Output of a DFT surrogate for real and hypothetical materials:

We ran ML-r2SCAN+rVV10 on PaBiSbAsSe$_{7}$ (No. 166) and found that its effective mass (holes) is 0.58 m_0.

We ran ML-r2SCAN on amorphous W33B59Nb8 (remark: a learned potential made the glass) and found that its material density is 11.77 g/cm³.

We ran ML-HSE06 on KBiMoWO8 (Pmm2) and found that its estimated band gap is 3.77 eV.

When Fm$\bar{3}$m SnTe(100) covered by Pm$\bar{3}$m Na$_{3}$OCl(100) is calculated with ML-r2SCAN+rVV10 with HSE06 band edges, the E$_{v}$(Na$_{3}$OCl) - E$_{v}$(SnTe) is -2.90 eV.

We ran ML-r2SCAN on ZnNb$_{6}$Al(12$\bar{3}$2) (No. 166) and found that its surface energy γ is 2.26 J/m^2.

When GePAu$_{2}$O$_{2}$ (No. 6) is calculated with ML-PBEsol, the estimated band gap is 0.00 eV.

When Ba3Ge2O7 (P321) is calculated with ML-r2SCANh, the ε$_{s}$ is 10.7.

When a-Al$_{2}$O$_{3}$ with a Ti$_{3}$Sn overlayer, with 2 interfacial O atoms per nm² is calculated with ML-r2SCAN (remark: a learned potential made the glass; this method failed a lab check), the effective work function is 3.87 eV.